Output of a DFT surrogate (not first-principles results).

formula  space group  case  theory  ionization energy [eV]
C₅H₄BrCl₂CuN(111)  C2/c, monoclinic  -  ML-r²SCAN+rVV10  6.15
Na₄SnCl₆(130)  Cmcm, orthorhombic  -  ML-DFT (r2SCAN)  5.90
GaTaO4  Pbcn  (010) surface  ML-DFT (r2SCAN)  7.45
CaGa2Se4  R-3m  (0001) surface  ML-r²SCAN+rVV10  5.31
CaYO2(O2)  Cm  (010) surface  ML-DFT (r2SCAN)  4.96
NaAlC(213̄7)  R3̄m, rhombohedral  -  ML-r²SCAN+rVV10  2.68
TiInFeO₅(110)  P1, triclinic  -  ML-DFT (r2SCAN)  6.07
BaCu₇HgFe₇O₁₆(120)  C2/m, monoclinic  -  ML-DFT (r2SCAN)  4.44
ZnMg₂Te₃(010)  Cc, monoclinic  -  ML-DFT (r2SCAN)  5.92
Pd₃P₄S₂(001)  Pbca, orthorhombic  -  ML-r²SCAN+rVV10  5.71
SnGa₄As₄S(112̄0)  R3m, rhombohedral  -  ML-r²SCAN+rVV10  5.11
Sc₂Zr₃O₉(312̄)  C2/m, monoclinic  -  ML-r²SCAN+rVV10  6.82